formula & functional & remark & result \\
\hline
junction between β-Ga1.25Al0.75O3 and β-Ga0.5Al1.5O3 grown on β-In0.25Ga1.75O3(001) & an ML model of a dielectric-dependent hybrid + SOC & this method failed a lab check & conduction band discontinuity ΔE_c (positive if higher in β-Al1.5Ga0.5O3) 0.61 eV \\
junction between KTaO3 and LaScO3 grown on BaSnO3(001) & an ML model of a dielectric-dependent hybrid + SOC & this method failed a lab check & conduction band discontinuity ΔE_c (positive if higher in LaScO3) 2.42 eV \\
junction between BiLu0.25In0.75O3 and SrTi0.5Sn0.5O3 grown on NaTaO3(001) & an ML model of a dielectric-dependent hybrid + SOC & this method failed a lab check & conduction band discontinuity ΔE_c (positive if higher in SrSn0.5Ti0.5O3) 0.40 eV \\
junction between CaTiO3 and BiSc0.75Al0.25O3 grown on SrTiO3(001) & an ML model of a dielectric-dependent hybrid + SOC & this method failed a lab check & conduction band discontinuity ΔE_c (positive if higher in BiAl0.25Sc0.75O3) 0.49 eV \\